At the ML-r2SCAN meta-GGA level, K2NaBaZnBi3Mn4O16 (space group P-1) shows a B0 of 75 GPa. At the ML-r²SCAN+rVV10 level, triclinic Ba6ScBiB6O18 (space group P1) shows a B0 of 74 GPa. According to ML-r²SCAN+rVV10, KNaMgSnSe4 (space group P-42c) has a B0 of 27.1 GPa. According to ML-r2SCAN meta-GGA, trigonal NaBSb2Se6 (space group P-31c) has a B0 of 20.2 GPa. According to ML-r2SCAN meta-GGA, monoclinic calcium scandium zinc silicide Ca3Sc3Zn5Si (space group Cm) has a B0 of 53 GPa. According to ML-r²SCAN+rVV10, monoclinic KRbIn2Sb4P4 (space group C2/c) has a B0 of 25.9 GPa. According to ML-DFT (PBEsol), Ag4MgZnGe2O8 (space group P-1) has a B0 of 101 GPa. At the ML-r²SCAN+rVV10 level, monoclinic K4P2O6·4H2O (space group P2_1/c) shows a B0 of 31.9 GPa.